Q: What does ML-r2SCAN+rVV10 shifted to the HSE06 gap give for Sn3Bi2S6 in P-3?
A: The birefringence Δn at long wavelengths is 0.263.

Q: What does ML-r2SCAN+rVV10 shifted to the HSE06 gap give for Na4Sn3S8 in C2/c?
A: The birefringence Δn at long wavelengths is 0.071.

Q: What does ML-r2SCAN+rVV10 shifted to the HSE06 gap give for PoSeS in P21/m?
A: The birefringence Δn at long wavelengths is 0.64.

Q: What does ML-r2SCAN shifted to the HSE06 gap give for CaCr2Pb3C6O18 in P222?
A: The birefringence Δn at long wavelengths is 0.097.

Q: What does ML-r2SCAN+rVV10 shifted to the HSE06 gap give for FrRbPdBr4 in Pmmm?
A: The birefringence Δn at long wavelengths is 0.195.

Q: What does ML-r2SCAN+rVV10 shifted to the HSE06 gap give for N4H10MgS2 in C2/c?
A: The birefringence Δn at long wavelengths is 0.097.

Task: estimate the ML-r2SCAN+rVV10 shifted to the HSE06 gap result for Cs3CeAc3O8 in R-3m.
Answer: birefringence Δn at long wavelengths 0.088

Q: What does ML-r2SCAN+rVV10 shifted to the HSE06 gap give for Cs2TlNpCl6 in R-3m?
A: The birefringence Δn at long wavelengths is 0.0132.